Within ML-r2SCAN+rVV10, Bi4Sb2Se3 (P-3m1) is found to have an atomisation energy per atom of 2.88 eV atom⁻¹. Within ML-r2SCAN meta-GGA, hexagonal PbTi12MgSi4C6 (No. 189) is found to have an atomisation energy per atom of 6.03 eV atom⁻¹. Hf4Ti9Ge7 (P21) was studied in ML-r2SCAN meta-GGA, where its atomisation energy per atom equals 5.46 eV atom⁻¹. Within ML-r2SCAN+rVV10, rhombohedral IrMg2LaCa (No. 166) is found to have an atomisation energy per atom of 3.81 eV atom⁻¹. Within ML-r2SCAN meta-GGA, monoclinic CoSrBa2F11 (No. 15) is found to have an atomisation energy per atom of 4.51 eV atom⁻¹. orthorhombic Al4NAsP2 (No. 31) was studied in ML-r2SCAN+rVV10, where its atomisation energy per atom equals 4.60 eV atom⁻¹. Within ML-r2SCAN meta-GGA, monoclinic Pd2As3 (No. 12) is found to have an atomisation energy per atom of 3.62 eV atom⁻¹. Within ML-r2SCAN meta-GGA, cubic Rh4Zn3SrO12 (No. 204) is found to have an atomisation energy per atom of 4.42 eV atom⁻¹. Within ML-r2SCAN meta-GGA, hexagonal SnMn2Ge (No. 191) is found to have an atomisation energy per atom of 3.45 eV atom⁻¹. Within ML-r2SCAN meta-GGA, monoclinic Ti8Fe5Si3AuC4 (No. 12) is found to have an atomisation energy per atom of 5.80 eV atom⁻¹. CsPaGa2O6 (Pmn21) was studied in ML-r2SCAN meta-GGA, where its atomisation energy per atom equals 5.65 eV atom⁻¹. orthorhombic TaTlS3 (No. 62) was studied in ML-r2SCAN+rVV10, where its atomisation energy per atom equals 4.87 eV atom⁻¹. monoclinic MnMgCa5BaTe8 (No. 5) was studied in ML-r2SCAN+rVV10, where its atomisation energy per atom equals 4.02 eV atom⁻¹. trigonal Sc3BeGeN5 (No. 156) was studied in ML-r2SCAN meta-GGA, where its atomisation energy per atom equals 5.87 eV atom⁻¹. hexagonal IrMgBa2O6 (No. 186) was studied in ML-r2SCAN meta-GGA, where its atomisation energy per atom equals 5.32 eV atom⁻¹. Within ML-r2SCAN+rVV10, NaPbPaSe4 (Imma) is found to have an atomisation energy per atom of 4.34 eV atom⁻¹. Within ML-r2SCAN meta-GGA, orthorhombic GaZnHfSi (No. 47) is found to have an atomisation energy per atom of 4.12 eV atom⁻¹. Within ML-r2SCAN meta-GGA, Ca2Y3Zr4Fe2N16 (P21/m) is found to have an atomisation energy per atom of 5.88 eV atom⁻¹. Within ML-r2SCAN+rVV10, cubic SnFe2Ga3Al4Hf2 (No. 225) is found to have an atomisation energy per atom of 4.50 eV atom⁻¹. Within ML-r2SCAN meta-GGA, monoclinic Ga7Zr2 (No. 12) is found to have an atomisation energy per atom of 3.84 eV atom⁻¹. Within ML-r2SCAN meta-GGA, hexagonal Li4Zr5P2N2 (No. 194) is found to have an atomisation energy per atom of 5.02 eV atom⁻¹. Ca3Cu4Ge4 (Immm) was studied in ML-r2SCAN meta-GGA, where its atomisation energy per atom equals 3.82 eV atom⁻¹. Within ML-r2SCAN meta-GGA, monoclinic Pd8GeSb2 (No. 12) is found to have an atomisation energy per atom of 4.23 eV atom⁻¹. Within ML-r2SCAN meta-GGA, rhombohedral Sn3TiLu4O14 (No. 166) is found to have an atomisation energy per atom of 6.24 eV atom⁻¹. Within ML-r2SCAN meta-GGA, hexagonal CrRh (No. 194) is found to have an atomisation energy per atom of 4.57 eV atom⁻¹. Within ML-r2SCAN+rVV10, monoclinic ZrCeSr2S6 (No. 14) is found to have an atomisation energy per atom of 5.44 eV atom⁻¹. Within ML-r2SCAN meta-GGA, trigonal Cu2LiPSe4 (No. 152) is found to have an atomisation energy per atom of 3.31 eV atom⁻¹. monoclinic AgYBaTe3 (No. 11) was studied in ML-r2SCAN+rVV10, where its atomisation energy per atom equals 4.36 eV atom⁻¹. La4Si3SnPd8 (P3) was studied in ML-r2SCAN meta-GGA, where its atomisation energy per atom equals 5.03 eV atom⁻¹. Within ML-r2SCAN meta-GGA, triclinic SnNb2Ta2SrO12 (No. 2) is found to have an atomisation energy per atom of 6.69 eV atom⁻¹. orthorhombic Pt4O (No. 43) was studied in ML-r2SCAN meta-GGA, where its atomisation energy per atom equals 5.12 eV atom⁻¹. orthorhombic RhMn2NaSi2 (No. 44) was studied in ML-r2SCAN meta-GGA, where its atomisation energy per atom equals 4.05 eV atom⁻¹.